{"formula": "ZnBe3Se4", "sg": "P-43m", "xc": "ML-r2SCAN", "highest polar longitudinal frequency [cm-1]": 549}
{"formula": "CdHfN2", "sg": "R-3m", "xc": "ML-r2SCAN", "highest polar longitudinal frequency [cm-1]": 654}
{"formula": "Au2GeO4", "sg": "Ama2", "xc": "ML-r2SCAN", "highest polar longitudinal frequency [cm-1]": 805}
{"formula": "LiRhO2", "sg": "R-3m", "xc": "ML-r2SCAN", "highest polar longitudinal frequency [cm-1]": 648}
{"formula": "barium cobalt arsenate", "sg": "R-3", "xc": "ML-r²SCAN+U and HSE06", "highest polar longitudinal frequency [cm-1]": 897}
{"formula": "Co3MnO5", "sg": "Cmcm", "xc": "ML-r²SCAN+U and HSE06", "highest polar longitudinal frequency [cm-1]": 680}
{"formula": "BiLi3O3", "sg": "I-43m", "xc": "ML-r2SCAN", "highest polar longitudinal frequency [cm-1]": 697}
{"formula": "EuInO3", "sg": "Pnma", "xc": "ML-r2SCAN", "highest polar longitudinal frequency [cm-1]": 614}
{"formula": "MnCs3FrBr6", "sg": "Pc", "xc": "ML-r²SCAN+U+rVV10 and HSE06", "highest polar longitudinal frequency [cm-1]": 189}
{"formula": "W3Se4S2", "sg": "P3m1", "xc": "ML-r²SCAN and r²SCAN+rVV10", "highest polar longitudinal frequency [cm-1]": 422}
{"formula": "MgCa2Sb2", "sg": "P1", "xc": "ML-r²SCAN+rVV10 and r²SCAN", "highest polar longitudinal frequency [cm-1]": 291}
{"formula": "AgTl2Br2Cl", "sg": "P6_3/m", "xc": "ML-r2SCAN", "highest polar longitudinal frequency [cm-1]": 188}
{"formula": "AlGaCaO4", "sg": "P1", "xc": "ML-r2SCAN", "highest polar longitudinal frequency [cm-1]": 900}
{"formula": "WSeS", "sg": "Pnma", "xc": "ML-r²SCAN+rVV10 and r²SCAN", "highest polar longitudinal frequency [cm-1]": 420}
{"formula": "Cu2(PO4)Cl", "sg": "P21/m", "xc": "ML-r²SCAN and HSE06", "highest polar longitudinal frequency [cm-1]": 1213}
{"formula": "chromium tritelluride", "sg": "P2_1/c", "xc": "ML-r²SCAN+rVV10 and r²SCAN", "highest polar longitudinal frequency [cm-1]": 251}
{"formula": "Pd6Mo3MnMg2O24", "sg": "C2/m", "xc": "ML-r²SCAN+U and HSE06", "highest polar longitudinal frequency [cm-1]": 834}
{"formula": "barium phosphinate", "sg": "Ccce", "xc": "ML-r²SCAN+rVV10 and r²SCAN", "highest polar longitudinal frequency [cm-1]": 2439}
{"formula": "LaLi3TeO6", "sg": "C2/c", "xc": "ML-r2SCAN", "highest polar longitudinal frequency [cm-1]": 763}
{"formula": "Cu3NbTe3Se4S6", "sg": "P2", "xc": "ML-r²SCAN+rVV10 and r²SCAN", "highest polar longitudinal frequency [cm-1]": 398}
{"formula": "olivine-type InLiGeO4", "xc": "ML-r2SCAN", "highest polar longitudinal frequency [cm-1]": 857}
{"formula": "Ga2AlS3", "sg": "C2/m", "xc": "ML-r²SCAN+rVV10 and r²SCAN", "highest polar longitudinal frequency [cm-1]": 473}
{"formula": "lithium metastannate", "sg": "C2/c", "xc": "ML-r2SCAN", "highest polar longitudinal frequency [cm-1]": 711}
{"formula": "Sb2Te2S", "sg": "R3m", "xc": "ML-r²SCAN and r²SCAN+rVV10", "highest polar longitudinal frequency [cm-1]": 241}